Surrogate-model predictions

estimated r²SCAN+rVV10 run on Pnnm CuSe2(010) on R-3m B13C2(0001) finished: ideal work of separation = 1.96 J/m2
estimated r²SCAN+rVV10 run on Y2C(0001) on top of NiSi(111) finished: ideal work of separation = 3.34 J/m2
estimated r²SCAN+rVV10 run on NbB2(11-20) on top of Ru5Si3(010) finished: ideal work of separation = 4.23 J/m2
estimated r²SCAN+rVV10 run on fcc Co(100) on top of BaSnF6(01-12) (remark: this method failed a lab check: work of separation) finished: ideal work of separation = 0.42 J/m2
estimated r²SCAN+rVV10 run on Ni3C(01-12) on top of Tc(0001) finished: ideal work of separation = 4.57 J/m2
estimated r²SCAN+rVV10 run on monoclinic BiVO4(010) on top of Sr3SiO(010) finished: ideal work of separation = 1.6 J/m2
estimated r²SCAN+rVV10 run on Al4C3(0001) on top of CaI2(0001) finished: ideal work of separation = 0.24 J/m2
estimated r²SCAN+rVV10 run on YMg(100) on top of CaAg(010) finished: ideal work of separation = 1.42 J/m2
estimated r²SCAN+rVV10 run on RbF(100) on top of CuInTe2(001) finished: ideal work of separation = 0.2 J/m2
estimated r²SCAN+rVV10 run on tetragonal ZrO2(100) on top of BaI2(100) finished: ideal work of separation = 0.42 J/m2
estimated r²SCAN+rVV10 run on CaSnF6(01-12) on top of MgB7(001) finished: ideal work of separation = 2.28 J/m2
estimated r²SCAN+rVV10 run on Li(110) on top of ZrB2(11-20) finished: ideal work of separation = 2.47 J/m2